Calculated results with some random noise added

Q: What does approximate HSE06 give for a complex of Al in place of one Si atom and substitutional C on the Si sublattice in 4H-SiC (P63mc)?
A: The binding energy with pair and constituents neutral is 0.57 eV.

Task: estimate the approximate HSE06 result for P on C's site next to S on C's site in cubic diamond (C).
Answer: equilibrium binding energy at mid-gap -1.36 eV

Task: estimate the approximate HSE06 result for the 1NN complex of Mo at a site normally held by In with Ga occupying one In site in bixbyite In2O3.
Answer: binding energy (positive if they attract) (Fermi level at mid-gap) 0.3 eV

Task: estimate the approximate HSE06 result for a C atom at an interstitial site beside a C_Si substitution in diamond cubic Si (Fd-3m).
Answer: binding energy (positive if they attract) (between neutral defects) 1.7 eV

Task: estimate the approximate HSE06 result for S substituting for O paired with substitutional Si on the Ga sublattice in β-Ga2O3.
Answer: charge-conserving binding energy for S_O(0) + Si_Ga(+1) → S_O–Si_Ga(+1) -0.73 eV

Task: estimate the approximate HSE06 result for the C_S-Cl_S complex in bulk 2H-MoS2.
Answer: fixed-charge binding energy (q = +1) -0.03 eV

Task: estimate the approximate HSE06 result for Y on Al's site next to Zr on Al's site in α-Al2O3 (R-3c) (remark: some electrons of Y_Al–Zr_Al(-2) may be the host's own).
Answer: association energy for Y_Al(0) + Zr_Al(-1) + e⁻ → Y_Al–Zr_Al(-2) 1.07 eV

Q: What does approximate HSE06 give for a nearest-neighbor pair of an extra, interstitial H atom and S on the N site in wurtzite GaN?
A: The binding energy (positive if they attract) (Fermi level at the conduction band's bottom) is 1.12 eV.

Q: What does approximate HSE06 give for the S_O-Cu_i complex in monoclinic HfO2 (remark: a level of S_O–Cu_i may be missing)?
A: The binding energy in the neutral charge state is 0.7 eV.

Task: estimate the approximate HSE06 result for the Mg_B-V_N pair in h-BN.
Answer: binding energy, neutral complex from neutral partners 6.28 eV

Task: estimate the approximate HSE06 result for a nearest-neighbor pair of a Zn vacancy and substitutional Al on the Zn sublattice in zinc-blende ZnS (remark: the host may rearrange around Al_Zn–v_Zn(+1)).
Answer: binding energy for Al_Zn(+1) + v_Zn(0) → Al_Zn–v_Zn(+1) 0.63 eV

Task: estimate the approximate HSE06 result for N on Se's site next to interstitial H in zinc-blende ZnSe.
Answer: fixed-charge binding energy for N_Se(-1) + H_i(+1) → N_Se–H_i(0) 2.17 eV

Q: What does approximate HSE06 give for a Ga_Mg substitution paired with lithium replacing a magnesium atom in MgO (Fm-3m)?
A: The binding energy (positive if they attract) (Ga_Mg(+1) + Li_Mg(0) → Ga_Mg–Li_Mg(+1)) is 0.23 eV.

Task: estimate the approximate HSE06 result for a fluorine atom occupying an oxygen site paired with a beryllium vacancy in wurtzite BeO.
Answer: stabilization energy of the pair in F_O(+1) + v_Be(+1) → F_O–v_Be(+2) 0.19 eV

Q: What does approximate HSE06 give for Al at a Si site beside an Al atom occupying a Si site in zircon, ZrSiO4?
A: The binding energy (positive if they attract) (between neutral defects) is 0.66 eV.

Q: What does approximate HSE06 give for the nearest-neighbour configuration of O substituting for S and Cl occupying one S site in tungstenite (WS2) (P63/mmc)?
A: The E_B (neutral) is 0.31 eV.

Task: estimate the approximate HSE06 result for a Li interstitial beside a C_As substitution in zinc-blende GaAs (F-43m).
Answer: binding energy evaluated at the valence band's top 0.5 eV

Task: estimate the approximate HSE06 result for the As_Si-P_Si pair in zinc-blende SiGe (F-43m) (an ordered alloy) (remark: As_Si–P_Si(+1) can rearrange into a lower defect; As_Si–P_Si can rearrange into a lower defect; P_Si(+1) can rearrange into a lower defect).
Answer: Fermi-level-dependent binding energy at the conduction band's bottom -0.01 eV

Q: What does approximate HSE06 give for Sc on the Ti sublattice in the first coordination shell of Al substituting for Ti in antiferrodistortive SrTiO3 (remark: sensitive to the host's soft mode; the perfect host can distort, which the reference lacks; the host may rearrange around Al_Ti–Sc_Ti(0))?
A: The binding energy in the neutral charge state is 0.46 eV.

Task: estimate the approximate HSE06 result for a nearest-neighbor pair of a zinc vacancy and nitrogen replacing an oxygen atom in wurtzite ZnO (remark: N_O–v_Zn(+3) can rearrange into a lower defect; N_O–v_Zn can rearrange into a lower defect; the host may rearrange around N_O(+3)).
Answer: binding energy (attraction positive) for N_O(+3) + v_Zn(0) → N_O–v_Zn(+3) 4.99 eV